Output of a DFT surrogate for materials that may not exist (not calculations):

ML-r2SCAN+rVV10 run on a-B–Y–O (21.6 at.% B, 18.4 at.% Y and 60 at.% O) (remark: a learned potential made the glass) finished: Young's modulus E = 89 GPa
ML-r2SCAN+rVV10 run on a-Ge–Ba–Si–O–N (22.2 at.% Ge, 9.2 at.% Ba, 6.9 at.% Si, 49.9 at.% O and 11.7 at.% N) (remark: a learned potential made the glass) finished: Young's modulus E = 64 GPa
ML-r2SCAN+rVV10 run on a-Ta–Al–Ga–O (23.8 at.% Ta, 5.5 at.% Al, 1.2 at.% Ga and 69.5 at.% O) (remark: a learned potential made the glass) finished: Young's modulus E = 93 GPa
ML-r2SCAN+rVV10 run on a-Ta–Ba–O (22.5 at.% Ta, 10.6 at.% Ba and 66.9 at.% O) (remark: a learned potential made the glass) finished: Young's modulus E = 64 GPa
ML-r2SCAN+rVV10 run on amorphous Zr79Si21 oxide (remark: a learned potential made the glass) finished: Young's modulus E = 122 GPa
ML-r2SCAN+rVV10 run on a-AsSbTeSe (atomic ratio As:Sb:Te:Se = 31:23:31:15) (remark: a learned potential made the glass) finished: Young's modulus E = 20.9 GPa
ML-r2SCAN+rVV10 run on a-Al–Si–O–N (25.2 at.% Al, 15.5 at.% Si, 40.3 at.% O and 19 at.% N) (remark: a learned potential made the glass) finished: Young's modulus E = 165 GPa
ML-r2SCAN+rVV10 run on a-In–Sn–Al–O (25.5 at.% In, 6.6 at.% Sn, 6.6 at.% Al and 61.3 at.% O) (remark: a learned potential made the glass) finished: Young's modulus E = 116 GPa